Estimates, from a fitted model

For each compound: ML-estimated static relative permittivity; ML-estimated volume per atom V₀ [Å³ per atom]
Ca3Ba2Ta4O15: 35.9 13.6
Co2GeS4: 14.3 16.8
Cu3AlS3: 10.2 16.8
CrS4: 7.7 21
Li2CeSi6O15: 6.3 12.7
Sm2BaSe4: 15.2 29
Zn0.55Mg0.45Ga2O4: 9.7 10.4
Li2CaSnO4: 11.9 11.0
ZnTi2PbO6: 69 12.1
Zn2Ge: 21.8 18.0
KScCr2O8: 8.9 15.6
C3N: 4.23 11.2
Ca4DyAl3O10: 11.8 13.1
SrMg(SiO3)2: 7.8 11.6
Co0.63Mn0.37Fe2O4: 16.5 10.6
LiHgBr2: 14.3 26
SrZr(BO3)2: 11.6 12.1
Bi2Sb4O9PdCl2: 25.1 17.3
Pr2MnCoO6: 18.1 11.6
NaAlC: 14.3 13.3
Sr2B5BrO9: 7.6 12.3
Al2Ga6BN9: 10.3 10.7
HoMg2CrCu4O9: 12.2 11.1
Ba2SrMoO6: 25.8 15.6
Ge0.88Sn0.12As: 19.9 23
Ca2YMn7O15: 17.2 10.7
ZnTi0.6Hf0.4O3: 30.0 10.8
Y0.94In0.06PSe2O8: 10.6 13.7
BiAgMoTeO8: 25.6 13.7
Ba4SbAsO: 28.4 34
Si3(LaO3)4: 14.3 13.4
KBa4Al2Bi8Cl3O18: 17.6 18.8